Estimates, from a fitted model

For each compound: ML-estimated thermal conductivity [W/mK]; ML-estimated bulk modulus [GPa]
KBeBi = 6.3 27.8
EuCo0.46Ni1.54As2 = 11.6 63
LiInGe2O6 = 6.3 103
CaMg(GeO3)2 = 5.4 107
CuSbSCl2 = 0.95 35.3
La0.52Sr0.48B6 = 41.3 171
RbLuW2S8 = 1.55 20.6
PtTaP = 7.0 244